Surrogate-model predictions

Ccce AuSn4(010) deposited on Fm-3m calcium selenide (100)
functional: ML-predicted r²SCAN+rVV10
remark: this method failed a lab check: work of separation
work of interfacial separation: 0.48 J m⁻²

Imma BaAg2(112) deposited on Fm-3m thorium(111)
functional: ML-predicted r²SCAN+rVV10
work of interfacial separation: 1.64 J m⁻²

Pnma IrGe(001) deposited on Fm-3m triiron aluminide (100)
functional: ML-predicted r²SCAN+rVV10
work of interfacial separation: 3.74 J m⁻²

C2/c Cu6Sn5(001) deposited on Pnma platinum silicide (101)
functional: ML-predicted r²SCAN+rVV10
work of interfacial separation: 2.22 J m⁻²

Pm-3m TiTc(100) deposited on C2/m tantalum diantimonide (10-1)
functional: ML-predicted r²SCAN+rVV10
work of interfacial separation: 2.71 J m⁻²

I-42d CuPN2(101) deposited on Fm-3m cesium hydride (100)
functional: ML-predicted r²SCAN+rVV10
work of interfacial separation: 1.56 J m⁻²

Pm-3m tetrairon nitride (111) deposited on Pm-3m LaCd(100)
functional: ML-predicted r²SCAN+rVV10
work of interfacial separation: 2.89 J m⁻²

P6/mmm La10Si8O3(10-10) on P-31m Ta2N(11-2-1)
functional: ML-predicted r²SCAN+rVV10
work of interfacial separation: 2.56 J m⁻²

Pnma Ir2Si(001) on Pmna PdP2O6(210)
functional: ML-predicted r²SCAN+rVV10
remark: this method failed a lab check: work of separation
work of interfacial separation: 1.19 J m⁻²

C2/m Hf2Te(001) deposited on I4/mmm TaNi2(110)
functional: ML-predicted r²SCAN+rVV10
work of interfacial separation: 2.1 J m⁻²

I4/m Ti4O5(101) deposited on F-43m gallium phosphide (111)B
functional: ML-predicted r²SCAN+rVV10
remark: this method failed a lab check: work of separation
work of interfacial separation: 2.87 J m⁻²

R-3c titanium(III) oxide (0001) deposited on R3m zirconium dichloride (0001)
functional: ML-predicted r²SCAN+rVV10
remark: this method failed a lab check: work of separation
work of interfacial separation: 0.48 J m⁻²